Machine-learning estimates, not calculations

The Cu–Ni complex (Cu_i–Ni_i) in Si was studied in ML-HSE06 (remark: shallow levels aren't counted), where its (1+/0) level relative to the valence band maximum equals 0.97 eV.
Within surrogate HSE06, the Cl–Cl complex (Cl_N–Cl_N) in GaN (remark: shallow levels aren't counted) is found to have a (4+/2+) level relative to the valence band maximum of 2.14 eV.
The F–Na complex (F_O–Na_Al) in sapphire (Al2O3) was studied in ML-estimated HSE06 (remark: shallow levels aren't counted), where its (0/1−) level relative to the valence band maximum equals 1.16 eV.
Within surrogate r2SCAN, Ar hopping between interstitial positions in InGaZnO4 in P2/m (ordered crystalline, charge state 0) is found to have a migration barrier of 1.09 eV.
Within ML-HSE06, the Mg–Y complex (Mg_Ge–Y_Ge) in alpha-quartz GeO2 (remark: shallow levels aren't counted) is found to have a (0/1−) level relative to the valence band maximum of 2.35 eV.
Within ML-estimated HSE06, Li on C's site next to N on Si's site in 4H-SiC in P63mc is found to have an association energy (positive = bound) for neutral pair from neutral constituents of 3.98 eV.
The Fe–P complex (Fe_Hf–P_O) in monoclinic HfO2 in P2_1/c was studied in surrogate HSE06 (remark: shallow levels aren't counted), where its (7+/6+) level's depth below the conduction band minimum equals 5.67 eV.
The Na–Ga complex (Na_Ga–Ga_i) in GaAs was studied in ML-estimated HSE06 (remark: shallow levels aren't counted), where its (1+/1−) level relative to the valence band maximum equals 1.25 eV.
The B–Cu complex (B_Si–Cu_i) in HfSiO4 in I4_1/amd was studied in ML-predicted HSE06, where its association energy (positive = bound) for (B_Si-Cu_i) (q = +1) from B_Si (q = -1) + Cu_i (q = +2) equals 1.98 eV.
H on Ge's site next to I on Ge's site in diamond-cubic Ge in Fd-3m was studied in ML-predicted HSE06, where its association energy (positive = bound) for E_F at the VBM equals 2.52 eV.
Within surrogate HSE06, the N–Si complex (N_O–Si_La) in hexagonal La2O3 in P-3m1 (remark: shallow levels aren't counted) is found to have a (3+/0) level relative to the valence band maximum of 2.16 eV.
Within ML-HSE06, Ag on Ti's site next to N on O's site in anatase TiO2 in I41/amd is found to have an association energy (positive = bound) for (Ag_Ti-N_O) (q = +4) from Ag_Ti (q = -1) + N_O (q = +5) of 2.54 eV.
The Sn–O complex (Sn_Ge–O_i) in zinc-blende SiGe in F-43m (ordered arrangement of the alloy atoms) was studied in ML-estimated HSE06, where its association energy (positive = bound) for E_F at midgap equals 0.02 eV.
The Cu–Ga complex (Cu_Zr–Ga_Zr) in HfZrO4 in Pc (ordered arrangement of the alloy atoms) was studied in ML-HSE06 (remark: shallow levels aren't counted), where its (0/1−) level relative to the valence band maximum equals 1.06 eV.
The Re–N complex (Re_Mo–N_i) in 2H-MoS2 was studied in ML-HSE06, where its association energy (positive = bound) for (Re_Mo-N_i) (q = +1) from Re_Mo (q = +1) + N_i (q = 0) equals 0.26 eV.
Within ML-predicted HSE06, the Na–Sn complex (Na_Si–Sn_Si) in low quartz (SiO2) is found to have an association energy (positive = bound) for neutral pair from neutral constituents of 0.86 eV.
Within ML-HSE06, the Cl–Li complex (Cl_S–Li_i) in 2H-WS2 in P6_3/mmc is found to have an association energy (positive = bound) for (Cl_S-Li_i) (q = +2) from Cl_S (q = +1) + Li_i (q = +1) of -0.5 eV.
Within ML-estimated HSE06, the N–Li complex (N_Si–Li_i) in sinoite (Si2N2O) (remark: shallow levels aren't counted) is found to have a (1+/0) level relative to the valence band maximum of 1.75 eV.
Within estimated HSE06, C on O's site next to Sc on Cu's site in Cu2O in Pn-3m (remark: shallow levels aren't counted) is found to have a (1+/0) level relative to the valence band maximum of 0.84 eV.
The vacancy–Ni complex (V_Y–Ni_i) in cubic Y2O3 in Ia-3 was studied in ML-estimated HSE06 (remark: shallow levels aren't counted), where its (2−/3−) level relative to the valence band maximum equals 4.38 eV.
The Sb–Si complex (Sb_In–Si_P) in InP was studied in ML-predicted HSE06, where its association energy (positive = bound) for (Sb_In-Si_P) (q = +1) from Sb_In (q = +2) + Si_P (q = -1) equals 1.03 eV.
Within ML-estimated HSE06, Fe on Zr's site next to P on O's site in monoclinic ZrO2 in P21/c (remark: shallow levels aren't counted) is found to have a (2+/1+) level's depth below the conduction band minimum of 2.52 eV.
The vacancy–Na complex (V_Ga–Na_i) in beta-Ga2O3 in C2/m was studied in ML-HSE06 (remark: shallow levels aren't counted), where its (0/1−) level's depth below the conduction band minimum equals 2.8 eV.
The La–Li complex (La_Si–Li_i) in beta-Si3N4 was studied in ML-predicted HSE06, where its association energy (positive = bound) for neutral pair from neutral constituents equals 5.02 eV.
Ru migration by the interstitial mechanism in ZnO in P63mc (wurtzite, charge +1) was studied in ML-r2SCAN, where its migration barrier equals 0.8 eV.
The As–B complex (As_N–B_Al) in AlN was studied in ML-predicted HSE06, where its association energy (positive = bound) for (As_N-B_Al) (q = +2) from As_N (q = +2) + B_Al (q = 0) equals 1.97 eV.
The Re–Te complex (Re_B–Te_As) in cubic BAs was studied in ML-predicted HSE06, where its association energy (positive = bound) for (Re_B-Te_As) (q = +2) from Re_B (q = +1) + Te_As (q = +1) equals -0.35 eV.
The Na–Li complex (Na_C–Li_i) in diamond (C) was studied in ML-estimated HSE06, where its association energy (positive = bound) for neutral pair from neutral constituents equals 6.77 eV.
The vacancy–Cu complex (V_O–Cu_i) in rhombohedral perovskite LaAlO3 was studied in surrogate HSE06, where its association energy (positive = bound) for (V_O-Cu_i) (q = +4) from V_O (q = +2) + Cu_i (q = +2) equals -0.35 eV.
The Lu–N complex (Lu_Ca–N_i) in fluorite CaF2 was studied in ML-HSE06 (remark: shallow levels aren't counted), where its (0/1−) level relative to the valence band maximum equals 9.23 eV.
C on B's site next to Si on N's site in BN in F-43m was studied in ML-estimated HSE06, where its association energy (positive = bound) for (C_B-Si_N) (q = -2) from C_B (q = -1) + Si_N (q = -1) equals 1.51 eV.